Surrogate-model predictions

formula, symmetry, case, method, remark, result
4H-SiC, P63mc, Sc–F defect pair (Sc_{Si}–F_{Si}), ML-predicted HSE06 hybrid DFT, shallow levels aren't counted, transition level above valence band (0/-1) 2.16 eV
m-HfO2, -, Y–Cd defect pair (Y_{Hf}–Cd_{Hf}), surrogate HSE06 hybrid DFT, shallow levels aren't counted, transition level above valence band (-1/-3) 1.54 eV
AlN, -, S–Mn defect pair (S_{N}–Mn_{Al}), surrogate HSE06 hybrid DFT, shallow levels aren't counted, transition level above valence band (0/-1) 5.4 eV
ordered Hf0.5Zr0.5O2, Pc, "vacancy–La defect pair (V_{Zr}–La_{Hf}), ordered alloy", ML-HSE06 hybrid DFT, shallow levels aren't counted, transition level above valence band (-3/-5) 2.28 eV
alpha-Al2O3, R-3c, C on Al's site next to Sc on Al's site, ML-HSE06 hybrid DFT, shallow levels aren't counted, transition level above valence band (-4/-5) 7.15 eV
rhombohedral AlLaO3, -, Si–Se defect pair (Si_{Al}–Se_{O}), surrogate HSE06 hybrid DFT, shallow levels aren't counted, transition level above valence band (+5/+3) 0.48 eV
wurtzite GaN, P63mc, S on N's site next to interstitial Cr, ML-estimated HSE06 hybrid DFT, shallow levels aren't counted, transition level above valence band (+4/+3) 0.09 eV
Si, -, Co–Cl defect pair (Co_{i}–Cl_{i}), ML-estimated HSE06 hybrid DFT, shallow levels aren't counted, transition level above valence band (+2/+1) 0.57 eV
2H-WSe2, P63/mmc, Nb on W's site next to Ta on W's site, ML-HSE06 hybrid DFT, shallow levels aren't counted, transition level above valence band (-1/-2) 0.4 eV
bixbyite In2O3, -, O–Te defect pair (O_{i}–Te_{O}), ML-HSE06 hybrid DFT, shallow levels aren't counted, transition level above valence band (+2/0) 1.8 eV
rutile TiO2, P42/mnm, Be–Al defect pair (Be_{i}–Al_{Ti}), ML-estimated HSE06 hybrid DFT, shallow levels aren't counted, transition level above valence band (+2/+1) 0.27 eV
β-Si3N4, P63/m, Al–Al defect pair (Al_{Si}–Al_{Si}), ML-predicted HSE06 hybrid DFT, shallow levels aren't counted, transition level above valence band (+1/0) 0.02 eV
hexagonal La2O3, P-3m1, Li–Zr defect pair (Li_{i}–Zr_{La}), ML-predicted HSE06 hybrid DFT, shallow levels aren't counted, transition level above valence band (-1/-2) 5.21 eV
zinc blende AsGa, "F4̄3m, #216", Ta atom occupying a Ga lattice site paired with a Br atom occupying an As lattice site, surrogate HSE06 hybrid DFT, shallow levels aren't counted, transition level above valence band (+2/0) 1 eV
low quartz (SiO2), -, Zn–Sn defect pair (Zn_{Si}–Sn_{Si}), ML-predicted HSE06 hybrid DFT, shallow levels aren't counted, transition level above valence band (0/-1) 2.03 eV
C, Fd-3m, Be on C's site next to Be on C's site, estimated HSE06 hybrid DFT, shallow levels aren't counted, transition level above valence band (+1/0) 0.2 eV
GaP, -, Nb–In defect pair (Nb_{Ga}–In_{Ga}), estimated HSE06 hybrid DFT, shallow levels aren't counted, transition level above valence band (0/-1) 2.12 eV
2H-MoS2, P63/mmc, Co–Sc defect pair (Co_{i}–Sc_{Mo}), surrogate HSE06 hybrid DFT, shallow levels aren't counted, transition level above valence band (0/-1) 0.22 eV